Compound, Symmetry, System, Functional, Remark, Result
BaTeMoAs4O14, P21/c, "(010) surface, from the bulk band edges", ML-r2SCAN+U, -, valence band maximum below the vacuum level 7.05 eV
Ag0.91Ge0.09 metallic glass, -, -, ML-r2SCAN+rVV10, a learned potential made the glass, volumetric mass density 8.67 g/cm3
amorphous Si79Ta21 oxynitride with 12% N, -, -, ML-r2SCAN, a learned potential made the glass, predicted band gap including tail states 2.88 eV
NaInSe2(01-12)/HfRu(100) junction, -, -, ML-r2SCAN+rVV10, this method failed a lab check, ideal work of separation 2.51 J/m^2
interface between Al0.6Zr0.4O1.46N0.16 and InP, -, -, ML-r2SCAN with hybrid band edges, a learned potential made the glass; this method failed a lab check, conduction-band offset ΔE_c (Al0.6Zr0.4O1.46N0.16 minus InP) 2.44 eV
Zr5N4Sb, P63/mmc, -, ML-PBEsol, -, shear modulus μ 104 GPa
Cr8As4P7, P3m1, -, ML-HSE06, -, predicted energy band gap 0.00 eV
Sr5Nd2HfZr3O16, P-1, -, ML-r2SCAN, -, conduction-band effective mass 0.81 m_0
Y5Al2Te, I4/mcm, -, ML-PBEsol, -, room-temperature resistivity 133 μΩ-cm
C7H5TiO5, P-1, -, ML-HSE06, -, predicted energy band gap 3.09 eV
BaCr2RuO6, P2/m, -, ML-r2SCAN+U, -, shear modulus μ 52 GPa
Zn0.875Mg0.125Se/GaAs0.875Sb0.125 on GaAs0.4375P0.5625(001), -, -, ML-HSE06 + SOC, this method failed a lab check, E_c(GaAs0.875Sb0.125) - E_c(Zn0.875Mg0.125Se) -0.05 eV
ZnAg2F6, P21/m, -, ML-r2SCAN and HSE06, -, clamped-ion dielectric permittivity ε(∞) 3.13
Zr14TaSi4Sb2C8, R-3m, -, ML-r2SCAN, -, shear modulus μ 98 GPa
SmMgSi3, Cmcm, -, ML-r2SCAN, -, plasma energy ħω_p 4.54 eV
single-layer phosphorene supported on IrTe2, -, -, ML-r2SCAN+rVV10 with HSE06 band edges, this method failed a lab check, n-type SBH 1.07 eV
Zr2TiSi2, P4/mbm, -, ML-r2SCAN, -, formation energy per atom -0.87 eV per atom
hexagonal perovskite Ba3MgSb2O9, -, "barium vacancy, at the defect's most favorable μ limit", ML-r2SCAN with HSE06 band edges, further charges may be stable, defect formation enthalpy with the Fermi energy at midgap 1.17 eV
largely disordered PbTa on amorphous ZrO2, -, -, ML-r2SCAN, a learned potential made the glass, unrelaxed W_ad 1.12 J/m^2
"LaScO3/Sr0.5Pb0.5Hf0.5Ti0.5O3 heterojunction, strained to Sr0.5Pb0.5Hf0.75Ti0.25O3 (001)", -, -, an ML model of a dielectric-dependent hybrid + SOC, this method failed a lab check, E_c(Sr0.5Pb0.5Hf0.5Ti0.5O3) - E_c(LaScO3) -1.93 eV
AuCoIrSi, F-43m, (331) surface, ML-r2SCAN, -, surface formation energy 1.41 J/m^2
Hf2Ni5Ga, Pbam, (201) surface, ML-r2SCAN, -, adsorption energy of H2O calculated with the r²SCAN functional -0.95 eV
ordered Ga0.75Al0.25N, Pm, substitutional magnesium on the aluminum site, "an ML model of the study of a defect (r2SCAN, against HSE06's band edges)", further charges may be stable, "defect formation energy for a midgap Fermi level, minimized over the allowed atomic chemical potentials 0.71 eV"
Cd2As2Te, P2221, "neutral arsenic vacancy, As-rich regime", ML-r2SCAN, -, formation energy 1.85 eV